Surrogate-model predictions

| Compound | Space group | System | Functional | Fixed-charge binding energy (q = 0) [eV] |
|---|---|---|---|---|
| diamond cubic Si | Fd-3m | nearest-neighbor pair of substitutional P on the Si sublattice and Mg on the Si site | estimated HSE06 | 1.22 |